Estimates for ideal, clean interfaces

We ran estimated r2SCAN+rVV10 on R-3m AgScO2(01-12) on I-42d ZnSnSb2(100) and found that its work of separation per unit area is 0.37 J m-2.

When the L12 CuAu₃(111)/perovskite GdScO₃(110) interface is calculated with estimated r2SCAN+rVV10 (remark: this method failed a lab check: work of separation), the work of separation per unit area is 1.08 J m-2.

We ran estimated r2SCAN+rVV10 on the antiperovskite Ti₃InN(110)/pyrite-type RuSe₂(100) interface (remark: this method failed a lab check: work of separation) and found that its work of separation per unit area is 3.35 J m-2.

When P-3m1 La2O3(01-11) on Pnnm InS(010) is calculated with estimated r2SCAN+rVV10, the work of separation per unit area is 1.05 J m-2.

When R-3m HgIn(01-12) on P21/m PbTi3O7(001) is calculated with estimated r2SCAN+rVV10 (remark: this method failed a lab check: work of separation), the work of separation per unit area is 0.69 J m-2.

We ran estimated r2SCAN+rVV10 on the tetragonal Nb₄N₅(100)/fcc Co(110) interface and found that its work of separation per unit area is 2.84 J m-2.

We ran estimated r2SCAN+rVV10 on Pm-3m Ti3InN(100) on I-42m Cu2CdSiTe4(001) (remark: this method failed a lab check: work of separation) and found that its work of separation per unit area is 2.23 J m-2.

We ran estimated r2SCAN+rVV10 on the cubic TaC(100)/fluorite-type NiSi₂(111) interface and found that its work of separation per unit area is 2.2 J m-2.